Estimates, from a fitted model

ML-estimated formation enthalpy per atom [eV atom⁻¹]:
BrCO2 | -0.65
TiMg3 | 0.01
SbF5 | -2.3
CaBeIrO4 | -2.2
Mg(GaF4)2 | -3.2
SrH2SO5 | -2.0
Y3Zn4 | -0.46
Ga0.92Bi0.08S1.33 | -0.9
Na2PtF6 | -2.3
Ge0.5Sn0.5O2 (space group P42/mnm) | -2.0
Rb3PrI6 | -1.7
B8Pd3Pt | -0.14
europium(II) bromide | -2.4
Al6O (space group P-31m) | -0.57
Fe2NbAl | -0.35
Ba2O3 | -2.5
IHgCl | -0.53
Na3H12N5 | -0.28
LaSr2 | 0.01
SCN | 0.50
BiAu | -0.04
HfAl2O5 | -3.6
lithium chlorate (space group R3m) | -0.77
HgN4S5 | 0.49
ScFeF6 | -3.4
KLiSb2PdF10 | -2.4
PdTa | -0.34
BiAs2 | -0.04
AsOs2 | 0.05
Cd0.93Zn0.07O | -1.4
scandium trihydride | -0.52
Pr2Tl2Cr6Fe3Te16 | -0.55